LaRh3 on GaSb(001) was studied in ML-DFT-r2SCAN, where its interface energy equals -0.47 J/m². Within ML-DFT-r2SCAN, LaPd3 on GaN(000-1) is found to have an interface energy of 1.16 J/m². Within ML-DFT-r2SCAN, Er3Si5 on BeTe(110) is found to have an interface energy of -0.17 J/m². RhGa on AlGaN2(000-1) was studied in ML-DFT-r2SCAN, where its interface energy equals 2.24 J/m². Within ML-DFT-r2SCAN, V3Ge on BP(001) is found to have an interface energy of 1.33 J/m². CrSi deposited on Ga2AsSb(110) was studied in ML-DFT-r2SCAN, where its interface energy equals 1.62 J/m². Within ML-DFT-r2SCAN, LaB6 on α-Ga2O3(0001) is found to have an interface energy of -1.98 J/m². Au5Sn deposited on ZnO(0001) was studied in ML-DFT-r2SCAN, where its interface energy equals 0.51 J/m². Within ML-DFT-r2SCAN, ErSi deposited on 6H-SiC(000-1) is found to have an interface energy of 2.06 J/m². Within ML-DFT-r2SCAN, ScGa3 on InGaAs2(110) is found to have an interface energy of 0.44 J/m². IrSn2 deposited on Si(110), with C segregation was studied in ML-DFT-r2SCAN, where its interface energy equals 0.88 J/m². Ag3Sb deposited on InAlAs2(001) was studied in ML-DFT-r2SCAN, where its interface energy equals 0.57 J/m².